Estimates for ideal, clean interfaces

CuAl₂(110) (I4/mcm)/TiSi₂(010) (Fddd) stack by ML-estimated r²SCAN+rVV10 => work of separation W_sep 2.65 J/m2
BiInO₃(100) (Pna2₁)/Ca₃WO₆(10-1) (P2₁/c) stack by ML-estimated r²SCAN+rVV10 => work of separation W_sep 2.09 J/m2
Ti(0001) on HfN(001) (rock salt structure) by ML-estimated r²SCAN+rVV10 (remark: this method has passed no lab check, and failed one on pairs that react) => work of separation W_sep 3.64 J/m2
Tl₂O(0001) (R-3m)/6H SiC(0001)B stack by ML-estimated r²SCAN+rVV10 => work of separation W_sep 1.2 J/m2
Pnma Pt3Ge2(001) on Fm-3m YH2(111) by ML-estimated r²SCAN+rVV10 => work of separation W_sep 1.81 J/m2
La₂SiO₅(100) (P2₁/c)/La₂Hf₂O₇(110) (Fd-3m) stack by ML-estimated r²SCAN+rVV10 => work of separation W_sep 0.97 J/m2
Pm-3m HoHg(100) on P42/nmc ZrO2(100) by ML-estimated r²SCAN+rVV10 (remark: this method failed a lab check: work of separation) => work of separation W_sep 2.09 J/m2
Cu(100) (Fm-3m)/Ba₃SiO₅(112) (I4/mcm) stack by ML-estimated r²SCAN+rVV10 (remark: this method failed a lab check: work of separation) => work of separation W_sep 0.53 J/m2
LaMg₃(110) (Fm-3m)/Na(110) (Im-3m) stack by ML-estimated r²SCAN+rVV10 => work of separation W_sep 0.85 J/m2
NbN(10-12) (P-6m2)/PdCoO₂(01-12) (R-3m) stack by ML-estimated r²SCAN+rVV10 => work of separation W_sep 4.2 J/m2
Bi(0001) (R-3m)/GaAs(111)A (F-43m) stack by ML-estimated r²SCAN+rVV10 (remark: this method failed a lab check: work of separation) => work of separation W_sep 0.67 J/m2
CoSi(100) (P2₁3)/PaAs(100) (Fm-3m) stack by ML-estimated r²SCAN+rVV10 => work of separation W_sep 2.46 J/m2
WN(10-10) (P-6m2)/NiGe(001) (Pnma) stack by ML-estimated r²SCAN+rVV10 => work of separation W_sep 1.3 J/m2
MoO₂(−101)–Pb(001) interface by ML-estimated r²SCAN+rVV10 (remark: this method has passed no lab check, and failed one on pairs that react) => work of separation W_sep 0.58 J/m2
ZrGe(010) (Pnma)/CuInSe₂(101) (I-42d) stack by ML-estimated r²SCAN+rVV10 (remark: this method failed a lab check: work of separation) => work of separation W_sep 1.56 J/m2
YPd₃(111) (Pm-3m)/CrGeTe₃(0001) (R-3) stack by ML-estimated r²SCAN+rVV10 (remark: this method failed a lab check: work of separation) => work of separation W_sep 1.27 J/m2
YN(100) (Fm-3m)/CdS(10-10) (P6₃mc) stack by ML-estimated r²SCAN+rVV10 => work of separation W_sep 0.9 J/m2
C2/m CuAl(11-2) on Pnnm CaCl2(100) by ML-estimated r²SCAN+rVV10 (remark: this method failed a lab check: work of separation) => work of separation W_sep 0.49 J/m2
Al(111) (Fm-3m)/Cu₂ZnGeS₄(110) (I-42m) stack by ML-estimated r²SCAN+rVV10 (remark: this method failed a lab check: work of separation) => work of separation W_sep 0.87 J/m2
TaN(100) (Fm-3m)/KO(110) (Cmce) stack by ML-estimated r²SCAN+rVV10 (remark: this method failed a lab check: work of separation) => work of separation W_sep 1.66 J/m2
NdCd(100) (Pm-3m)/CaO(100) (Fm-3m) stack by ML-estimated r²SCAN+rVV10 (remark: this method failed a lab check: work of separation) => work of separation W_sep 0.9 J/m2
CuBS₂(110) (I-42d)/Au₂O₃(110) (Fdd2) stack by ML-estimated r²SCAN+rVV10 => work of separation W_sep 2.15 J/m2
La₂SiO₅(−101)–Tl(0001) interface by ML-estimated r²SCAN+rVV10 (remark: this method failed a lab check: a work of adhesion's change between two substrates) => work of separation W_sep 0.48 J/m2
Li(110) (Im-3m)/PdCoO₂(01-12) (R-3m) stack by ML-estimated r²SCAN+rVV10 => work of separation W_sep 2.63 J/m2